compound & space group & functional & energy at which direct absorption first reaches 10 per micrometre [eV] \\
\hline
Na2Mg2Al(PO4)3 & C2 & ML-r2SCAN shifted to the HSE06 gap & 8.84 \\
Ce4Cu6MgS10 & R-3 & ML-r2SCAN shifted to the HSE06 gap & 3.04 \\
CuP3H6C7NCl & P1 & ML-r2SCAN+rVV10 shifted to the HSE06 gap & 3.28 \\
P2S2O9 & Cc & ML-r2SCAN shifted to the HSE06 gap & 6.79 \\
H19C7S2N2O7 & P63mc & ML-r2SCAN+rVV10 shifted to the HSE06 gap & 6.12 \\
FeSeI6 & C2/c & ML-r2SCAN+U+rVV10 shifted to the HSE06 gap & 2.14 \\
Ti2Pt2SnSi & Pm & ML-r2SCAN+rVV10 shifted to the HSE06 gap & 2.24 \\
C8H4F4Nb2O4 & C2/c & ML-r2SCAN+rVV10 shifted to the HSE06 gap & 2.94 \\
SnOF2 & C2221 & ML-r2SCAN shifted to the HSE06 gap & 5.19 \\
RbKPdH2 & I4mm & ML-r2SCAN shifted to the HSE06 gap & 2.28 \\
SrB2O4 & Pbcn & ML-r2SCAN shifted to the HSE06 gap & 8.37 \\
Zn3Ce4(AsS4)6 & P-1 & ML-r2SCAN+U shifted to the HSE06 gap & 4.39 \\
TmNiSb & F-43m & ML-r2SCAN shifted to the HSE06 gap & 1.72 \\
KN7 & Pbcm & ML-r2SCAN+rVV10 shifted to the HSE06 gap & 6.34 \\
Cs3VO3Se & P21/m & ML-r2SCAN+rVV10 shifted to the HSE06 gap & 4.21 \\
YBi(PO4)2 & I-4m2 & ML-r2SCAN shifted to the HSE06 gap & 6.10 \\